Estimates, from a fitted model

# ML-estimated average volume per atom [Å³]; ML-estimated Debye temperature [K]; ML-estimated melting point [K]; ML-estimated isotropic shear modulus [GPa]; ML-estimated formation energy [eV/atom]
LiPHCoO₅ is 9.15 556 1100 54 -2.00
CoEuS₃ is 18.64 302 1300 38.1 -1.28
GeSbI₃F₆ is 24.5 143 480 7.1 -1.68
InH₁₅C₃.₆₈Si₀.₃₂N₂ is 9.59 271 380 5.9 -0.14
LaGe₂Cl₂ is 24.7 249 1000 21.9 -1.51
SmTbO3 [C2/m] is 14.57 391 2400 68 -3.82
Bi₃La₅Cl is 30.7 171 1800 26.8 -1.31
BiAlBa₂Te₅ is 35.6 164 1200 16.4 -1.12
HoAs₄HO₁₂ is 12.67 381 1100 35.3 -1.83
ErSi₂Ir₃ is 15.55 345 2300 105 -0.97
AuCsBr₄O₁₂ is 16.91 186 510 10.3 -0.21
EuNaSiO₄ is 12.83 425 1600 45.7 -3.12
GaMgSr₂O₄F is 12.93 469 2000 65 -3.10
N₆F₃SSe₂ is 16.39 175 300 5.01 -0.09
MgRu4Zn3O12 is 10.55 480 1500 64 -1.51
VMn₂Sb [#225] is 15.09 322 1500 54 -0.20
CoSeP₃·H₂P is 15.59 358 810 27.7 -0.20
NiLiP₃O₉ is 11.55 535 1200 41.5 -2.34
Pt0.8Ti0.2O2F6 is 13.56 200 400 9.3 -1.21
N₇H₅F₂O₂Re is 10.93 251 410 8.6 -0.37
SrVSe3 [P63/mmc] is 23.4 201 1300 18.2 -1.31
AgSrS₂ is 22.8 253 1300 24.5 -1.26
Sr4Fe3Sb2ClO13 is 13.82 403 1700 47.4 -2.37
Lu₀.₆₅Nd₀.₃₅Ba₂Cu₄O₈ is 13.56 335 1600 44.2 -1.94